Rough figures, taken from calculations and perturbed at random.

[approximate r2SCAN+rVV10] The energy per unit area to separate the interface into unrelaxed slabs for 1L TiS$_{3}$/Zn(0001) is 0.0 J/m^2.
We consider crystalline W3TiN4 on amorphous Al2O3 (remark: a learned potential made the glass), for which the approximate r2SCAN work per unit area to separate the interface without relaxation is about 1.27 J/m^2.
With exchange and correlation described by approximate r2SCAN+rVV10, the energy per unit area to separate the interface into unrelaxed slabs for 1L ZrSe$_{3}$/Mg(0001) (remark: the sheet didn't stay whole) is about 1.6 J/m^2.
The approximate r2SCAN+rVV10 prediction for the energy per unit area to separate the interface into unrelaxed slabs of monolayer MoSi2N4 on NbS2 is about 0.34 J/m^2.
In the approximate r2SCAN description of a film of crystalline WC on a-Al$_{2}$O$_{3}$, with 4.5 O/nm² at the interface (remark: a learned potential made the glass), the work per unit area to separate the interface without relaxation is about 2.6 J/m^2.
